# Machine-learning estimates for materials that may not exist (not first-principles results)

With ML-r²SCAN+U, we obtain for Rh2Mo3O12 (space group R-3) a V/N of 16.2 Å^3/atom. Calculations on tetragonal Ra2AlCu2TaO8 (space group P4/mmm) with ML-r²SCAN shifted to the HSE06 gap yield a predicted absorption onset energy minus bandgap of 0.428 eV. Calculations on hexagonal Ti4GeSiC2 (space group P-6m2) with ML-r2SCAN yield a Pugh ratio (K/G) of 1.39. Calculations on amorphous Hf59Ti31Mo10 oxide with ML-r²SCAN+rVV10 (remark: a learned potential made the glass) yield a mean bond length of 2.046 Å. With ML-r²SCAN+rVV10, we obtain for cubic MnIrSb6 (space group Pn-3) an absolute DOS spin polarization at EF of 24.2 %. Calculations on Li4ZrS4 (space group I-42m) with ML-r²SCAN shifted to the HSE06 gap yield an index of refraction at 589 nm of 2.14. Calculations on triclinic Rb3Sr2Cl2F5 (space group P-1) with ML-r²SCAN+rVV10 yield an E_CB2 − E_CB1 of 1.37 eV. Calculations on Sc3AgZn8 (space group P3m1) with ML-r2SCAN yield an interband ε2 at 1.5 eV of 27.4. Calculations on orthorhombic BaIrPdSb2 (space group Fmm2) with ML-r2SCAN yield an interband ε2 at 0.75 eV of 31.7. With ML-r2SCAN, we obtain for Pt3C (space group Pnma) a V/N of 13.7 Å^3/atom. With ML-r²SCAN+rVV10, we obtain for RhSi(100) [P2_13]/ZnO(10-10) [P6_3mc], coincidence cell 2 an interface dipole Δ of -0.02 eV. With ML-r2SCAN, we obtain for orthorhombic Mn2Ir5Si (space group Pbam) an interband ε2 at 3 eV of 23.2.